# Approximate values from a learned model for possibly hypothetical materials (not simulated directly)

Calculations on amorphous Ti46Sc35Nb19 oxide with ML-r2SCAN meta-GGA (remark: a learned potential made the glass) yield a static dielectric constant of 26.2.
Calculations on glassy lanthanum boron oxynitride (B/(La+B) = 0.49, N/(N+O) = 0.45) with ML-r2SCAN meta-GGA (remark: a learned potential made the glass) yield a static dielectric constant of 18.7.